# Surrogate-model predictions for possibly hypothetical materials

amorphous Sn50Si26In20Ga4 oxide | ML-r²SCAN (remark: a learned potential made the glass) | static dielectric constant: 11.7
LuAgW2O8 (C2/m) | ML-r²SCAN | mean electron mass: 2.61 m_e
Pbam PbZrO3(001) with an Im-3m Nb(100) overlayer | ML-r2SCAN+rVV10 with HSE06 band edges (remark: this method failed a lab check) | electron barrier: 0.38 eV
MoAlGe (Cmcm) | ML-r²SCAN | estimated band gap: 0.00 eV
AlSn3Au3 (Fmmm), (131) surface | ML-RPBE | adsorption energy of O by RPBE: -0.57 eV
R-3c Ni3C(10-14)/F-43m GaAs(110) interface | ML-r2SCAN+rVV10 (remark: this method failed a lab check) | work of separation: 2.63 J/m²
monolayer WSSe (S side down) on IrTe2 | ML-r2SCAN+rVV10 | unrelaxed work of separation: 0.31 J/m²
junction between Ca0.5Pb0.5HfO3 and La0.5Bi0.5In0.5Y0.5O3, (001) orientation, at the in-plane lattice constant of K0.5Na0.5TaO3 | an ML model of a dielectric-dependent hybrid + SOC (remark: this method failed a lab check) | electron barrier from the first layer into the second: -0.39 eV
LiLa2S3 (P-3m1, trigonal) | ML-r²SCAN | shear modulus: 29.1 GPa
SrInO2Cl (C2/m, monoclinic) | ML-HSE | electronic permittivity: 3.14
Te2O5 (P21, monoclinic) | ML-r²SCAN | static permittivity: 14.6
AcPaO4 (R-3m) | ML-r²SCAN | static permittivity: 22.6
ZnSe0.5Te0.5/In0.75Ga0.25As on InP(001) | ML-HSE06 + SOC (remark: this method failed a lab check) | hole barrier from the first layer into the second: -0.41 eV
I-42d ZnSiAs2(110)/Pm-3m TiTc(110) interface, coincidence cell 4 | ML-r2SCAN+rVV10 (remark: this method failed a lab check) | work of separation: 3.02 J/m²
ZrTi5Te7Se3 (P3m1, trigonal), neutral missing Se atom, Se-rich | ML-r2SCAN+rVV10 | defect formation energy: 3.71 eV
HfS2 monolayer on a Ru(11-20) electrode | ML-r2SCAN+rVV10 | unrelaxed work of separation: 2.78 J/m²